# Output of a DFT surrogate for possibly hypothetical materials

ML-r²SCAN, against HSE06's band edges predicts that Co on Al's site in InAl3P4 (P-43m) has a deepest defect transition level, from the nearer of the VBM and CBM of 0.72 eV.

ML-r²SCAN, against HSE06's band edges predicts that Co in an interstitial position (Coᵢ) in Ca₄GeN₄ (P2₁/c) has a deepest defect transition level, from the nearer of the VBM and CBM of 0.92 eV.

ML-r²SCAN, against HSE06's band edges predicts that an O monovacancy (VO) in Ra₄Ta₂O₉ (P-3c1) has a deepest defect transition level, from the nearer of the VBM and CBM of 1.69 eV.

ML-r²SCAN, against HSE06's band edges gives interstitial H in Y3Ga5O12 (Ia-3d) a deepest defect transition level, from the nearer of the VBM and CBM of 0.87 eV.

ML-r²SCAN, against HSE06's band edges gives Zn in an interstitial position (Znᵢ) in Hf₂CSiO₈ (P2₁) a deepest defect transition level, from the nearer of the VBM and CBM of 2.50 eV.

ML-r²SCAN, against HSE06's band edges predicts that a Cr-on-Al substitution (CrAl) in InAl₃As₄ (P-43m) has a deepest defect transition level, from the nearer of the VBM and CBM of 0.87 eV.

ML-r²SCAN, against HSE06's band edges predicts that an O self-interstitial (Oᵢ) in Bi₇Sb₃O₁₈ (P1) has a deepest defect transition level, from the nearer of the VBM and CBM of 1.44 eV.

ML-r²SCAN+rVV10, against HSE06's band edges gives a S-on-O substitution (SO) in tin dioxide (Pbcn) a deepest defect transition level, from the nearer of the VBM and CBM of 0.80 eV.

ML-r²SCAN, against HSE06's band edges gives H in an interstitial position (Hᵢ) in Ba₃Y₂O₆ (I4/mmm) a deepest defect transition level, from the nearer of the VBM and CBM of 1.31 eV.

ML-r²SCAN+rVV10, against HSE06's band edges predicts that a Se-on-Br substitution (SeBr) in C₅H₅BBrF₄N (C2/c) has a deepest defect transition level, from the nearer of the VBM and CBM of 1.94 eV.

ML-r²SCAN, against HSE06's band edges gives H in an interstitial position (Hᵢ) in La₃BiO₆ (R-3) a deepest defect transition level, from the nearer of the VBM and CBM of 1.57 eV.

ML-r²SCAN+rVV10, against HSE06's band edges predicts that interstitial H in Sb2OF8 (C2/c) has a deepest defect transition level, from the nearer of the VBM and CBM of 1.17 eV.